Machine-learning estimates, not calculations

1. rutile SnO2, gallium at a tin site next to sodium substituting for tin: estimated HSE06 binding energy for E_F pinned at mid-gap 0.32 eV
2. monoclinic ZrO2, Ca on Zr's site next to interstitial Cr: ML-HSE06 (remark: shallow levels aren't counted) ε(0/-1) referenced to the valence band edge 3.22 eV
3. HfZrO4 (Pc), P on the Hf site beside La at a Zr site, an ordered alloy: ML-estimated HSE06 pair binding energy for a Fermi level at mid-gap 0.78 eV
4. zincite (ZnO), Y on the Zn site beside Na replacing a Zn atom: ML-estimated HSE06 charge-neutral pair binding energy 3.03 eV